Surrogate-model predictions

Formula & Method & Remark & Work of separation W$_{sep}$ [J m-2] \\
\hline
rhombohedral Pd$_{20}$Te$_{7}$(01$\bar{1}$2) on top of cubic MgAg(110) & estimated r2SCAN+rVV10 & - & 2.2 \\
hexagonal Ti$_{5}$Si$_{3}$(10$\bar{1}$0) on top of CrB-type NiB(010) & estimated r2SCAN+rVV10 & - & 4 \\
cubic KBr(100) on top of trirutile MgSb$_{2}$O$_{6}$(100) & estimated r2SCAN+rVV10 & - & 0.4 \\
cubic HfW$_{2}$(100) on top of tetragonal Nb$_{3}$Si$_{2}$(100) & estimated r2SCAN+rVV10 & - & 4.8 \\
RuAl(110)/anti-anatase-structured Mo$_{2}$N(001) interface & estimated r2SCAN+rVV10 & this method has passed no lab check, and failed one on pairs that react & 3.8 \\
Pbam Y4C5(100) on P63mc ZnS(10-10) & estimated r2SCAN+rVV10 & this method failed a lab check: work of separation & 1.8 \\
FeB-type ZrGe(010) on top of cubic Nb$_{3}$Al$_{2}$C(100) & estimated r2SCAN+rVV10 & - & 3.1 \\
I41/amd Sn(110) on Pnnm PtGe2(101) & estimated r2SCAN+rVV10 & - & 1.6 \\